Estimated by a model fitted to DFT

| Formula | Theory | Work of separation W$_{sep}$ [J/m^2] |
|---|---|---|
| I4/mmm TaNi2(001) on Fd-3m PrPt2(110) | ML-estimated r²SCAN+rVV10 | 3.51 |
| cubic BaF$_{2}$ (110) on tetragonal LaCuOSe (100) | ML-estimated r²SCAN+rVV10 | 0.71 |